ML estimates (not calculations)

Task: estimate the ML-r2SCAN meta-GGA result for Cu2Ta3Cl9 (space group C2/m, No. 12).
Answer: optical dielectric constant 4.78

Q: What does ML-r2SCAN meta-GGA give for Sr4Ca12YIn3O20 (space group C222, No. 21)?
A: The shear elastic modulus is 66 GPa.

Task: estimate the ML-r²SCAN+rVV10 result for cubic TaIr3(111) deposited on rhombohedral YOF(0001) (remark: this method failed a lab check).
Answer: W_sep 0.68 J m⁻²

Task: estimate the ML-HSE06 + spin-orbit coupling result for the In0.375Ga0.625As/In0.625Al0.25Ga0.125As0.25P0.75 heterojunction, coherently strained to (001)-oriented GaSb (remark: this method failed a lab check).
Answer: VBO (In0.375Ga0.625As relative to In0.625Al0.25Ga0.125As0.25P0.75) 0.36 eV

Task: estimate the ML-r2SCAN meta-GGA result for an AlBO3(310) slab (space group Pbcn, No. 60).
Answer: E_vac − E_VBM 7.49 eV

Task: estimate the ML-DFT (PBEsol) result for Rh8Si (space group I4/mmm, No. 139).
Answer: electrical resistivity at 300 K 22.2 micro-ohm cm

Task: estimate the ML-HSEsol result for Ag8In7BTe8S8 (space group P1, No. 1).
Answer: formation energy per atom -0.38 eV/atom

Task: estimate the ML-r2SCAN meta-GGA result for Ca(OH)2 (space group P-3m1, No. 164).
Answer: optical dielectric constant 2.57

Task: estimate the ML model of a dielectric-dependent hybrid + spin-orbit coupling result for the β-Al0.5In0.25Ga1.25O3/β-AlGaO3 heterojunction, coherently strained to (001)-oriented β-Ga2O3 (remark: this method failed a lab check).
Answer: VBO (β-Al0.5In0.25Ga1.25O3 relative to β-AlGaO3) 0.17 eV

Q: What does ML-HSE06 hybrid DFT give for a lithium monovacancy (V_Li) in YLiSe2 (space group P3m1, No. 156) (remark: further charges may be stable)?
A: The transition level ε(-/0) measured from the VBM is 0.28 eV.

Q: What does ML-r²SCAN+rVV10 give for hexagonal WN(0001) deposited on cubic CdSe(110), fit 2 (remark: this method failed a lab check)?
A: The W_sep is 2.22 J m⁻².

Task: estimate the ML-r2SCAN meta-GGA result for ordered Sr0.75Ca0.25Te0.25S0.75 (space group Fm-3m, No. 225).
Answer: bulk modulus K 47.0 GPa

Q: What does ML-HSE06 + spin-orbit coupling give for the In0.1875Al0.5625Ga0.25P/In0.3125Al0.6875P heterojunction, coherently strained to (110)-oriented GaAs0.125P0.875 (remark: this method failed a lab check)?
A: The CBO (In0.3125Al0.6875P relative to In0.1875Al0.5625Ga0.25P) is -0.15 eV.

Q: What does ML-r2SCAN meta-GGA give for non-crystalline P/K-doped SiO2 (17 cation % P and 5 cation % K) (remark: a learned potential made the glass)?
A: The static relative permittivity is 4.23.

Task: estimate the ML-r²SCAN+rVV10 result for Al6Cd2HgS12 (space group I-4, No. 82).
Answer: hole effective mass 3.4 m₀

Task: estimate the ML-r2SCAN meta-GGA result for Ba3MgPtO6 (space group R-3c, No. 167) (temperature: 300 K).
Answer: κL (isotopically pure) 4.7 W m⁻¹ K⁻¹